This document contains no calculations or measurements, only machine-learned estimates of what each named method would give. Some random noise has been added.

With exchange and correlation described by surrogate r2SCAN, the minimum segregation energy (interface minus semiconductor interior, at the most favourable site) for Al substituting for Si where VRh meets Si(001) (remark: an idealized interface) is about -1.42 eV.
Surrogate r2SCAN | the CoSi2 (fluorite type)/Ge(111) interface with Ni at an interstitial site (remark: an idealized interface) | segregation energy (minimum dopant energy over interface sites minus its energy within the semiconductor) | about -1.28 eV
Result for S at an interstitial site at the interface that Si(001) forms with Ta2C (relaxed from COD 8101059) (remark: an idealized interface), surrogate r2SCAN level, dopant segregation energy (best interface site relative to the semiconductor interior, negative if the interface is preferred): about -2.79 eV.
In surrogate r2SCAN, the segregation energy (energy change on moving the dopant from inside the semiconductor to its most stable interface site) associated with the Sn/Si(001) heterointerface hosting an interstitial C atom (remark: an idealized interface) is -0.5 eV.
The predicted best-site segregation energy for the Bi_Si substitutional defect at the interface between amorphous Si0.9Ge0.1O2 and Si(001) (remark: an idealized interface; a learned potential made the glass), using surrogate r2SCAN, is about -0.3 eV.
The surrogate r2SCAN prediction for the segregation energy (final minus initial energy as the dopant leaves the semiconductor interior for the best interface site) of a single O interstitial at the buried interface of PtGe-covered Si(111) (remark: an idealized interface) is -0.6 eV.
Note that the surrogate r2SCAN dopant segregation energy (best interface site relative to the semiconductor interior, negative if the interface is preferred) for the Sc5Si3 (Mn5Si3 type)/Si(111) heterointerface hosting Ga substituting for Si (remark: an idealized interface) is -0.8 eV.
Modelling one B atom in an interstitial position placed at the V-on-Si(110) interface (remark: an idealized interface) with surrogate r2SCAN, one finds that the best-site segregation energy is -3.45 eV.
With surrogate r2SCAN, the segregation energy for one Se atom in place of a host Si atom at the plane of contact between amorphous Al2O3 and Si(001) (remark: an idealized interface; a learned potential made the glass) is -2.6 eV.
